These calculated values have been blurred a little, so none is exact

wurtzite GaN [P63mc], germanium atom occupying a gallium site paired with a gallium vacancy / approximate HSE06 / -1/-2 level below the conduction band minimum: 1.07 eV
α-Al2O3, Ga_Al substitution / approximate HSE06 (remark: some electrons of Ga_Al(-2) may be the host's own) / transition level below conduction band (0/-2): 0.83 eV
monoclinic ZrO2 [P21/c], N_O-Ti_Zr complex / approximate HSE06 (remark: N_O–Ti_Zr(+7) may not be converged; N_O–Ti_Zr(+5) may not be converged) / ε(+7/+5) measured down from the conduction band edge: 4.82 eV
InGaZnO4 [P2/m], interstitial F adjacent to one Li atom in place of a host Zn atom, an ordered alloy / approximate HSE06 (remark: Li_Zn–F_i(+2) can rearrange into a lower defect; Li_Zn–F_i can rearrange into a lower defect) / charge transition level (+2/+1) below the conduction band minimum: 2.84 eV
monoclinic HfO2 [P21/c], Al on Hf's site next to Ti on Hf's site / approximate HSE06 / 0/-1 level below the conduction band minimum: 4.9 eV
wurtzite AlN, interstitial H beside Hf on the Al site / approximate HSE06 / +2/0 level below the conduction band minimum: 3.19 eV